Machine-learning estimates for possibly hypothetical materials.

crystal; space group; system; theory; remark; result
Sr3Te2S; #15; -; ML-r2SCAN+rVV10; -; isotopically pure average lattice thermal conductivity at 300 K (r2SCAN, BTE) 3.01 W/(m K)
BeBrN; Pna21; (010) surface; ML-r²SCAN; -; ionisation energy 6.70 eV
GaYCuTe3; #63; Cu vacancy diffusion, ion charge: 1, path: the easiest; ML-r2SCAN+rVV10 on a learned potential's paths; -; migration energy barrier 0.87 eV
SrUP2S8; #8; -; ML-HSE06 with spin-orbit coupling where it matters, over all directions; -; conduction-band effective mass 13.7 m₀
ZrInAl2; P4/mmm; (114) surface; ML-r²SCAN; -; work function φ 4.15 eV
Ti4CrIr3Ga8; #123; -; ML-PBEsol; -; bulk modulus B 165 GPa
ScRu on ZnO(10-10); -; -; ML-r2SCAN with HSE06 band edges; this method failed a lab check; barrier height ΦBn -0.30 eV
PdSb2/InGaAs2 (001) Schottky contact; -; -; ML-r2SCAN with HSE06 band edges; this method failed a lab check; barrier height ΦBn 0.12 eV
iron-silicon-boron amorphous alloy (61 at.% Fe, 7 at.% Si and 32 at.% B); -; -; ML-r²SCAN; a learned potential made the glass; per-atom formation energy -0.05 eV per atom
BiYCF2; #156; -; ML-HSE06; -; predicted bandgap 1.79 eV
amorphous Ta/Nb-doped HfO2 (12 cation % Ta and 5 cation % Nb); -; -; ML-r²SCAN; a learned potential made the glass; total dielectric constant (electronic + ionic) 19.6
Rh (001) on YVO4 (110) (zircon structure); -; -; ML-r2SCAN+rVV10; this method failed a lab check; ideal work of separation 1.26 J/m^2
Mg2ZnSeS2; #36; substitutional Al impurity at the Zn site; ML-HSE06; further charges may be stable; trap level Et − Ev (0/-) 3.83 eV
C11H9Cl2N3O5; #2; H self-interstitial, in the growth limit that most favours this defect; ML-r2SCAN with HSE06 band edges; further charges may be stable; formation energy (EF = Eg/2) 1.08 eV
YScNi2; #38; -; ML-r²SCAN; -; elastic shear modulus 27.0 GPa
a-Si-Ti-Y-O (cation ratio Si:Ti:Y = 57:23:20); -; -; an ML model of a learned potential; -; ρ 3.15 g/cm3